Estimates for ideal, clean interfaces

aluminium diboride-type MgB2 (10−11) covered by W (110)
functional: surrogate r2SCAN+rVV10
remark: this method has passed no lab check, and failed one on pairs that react
work of separation: 4.27 J/m²

Ca(001) on VN(001) (rock salt structure)
functional: surrogate r2SCAN+rVV10
remark: this method has passed no lab check, and failed one on pairs that react
work of separation: 1.47 J/m²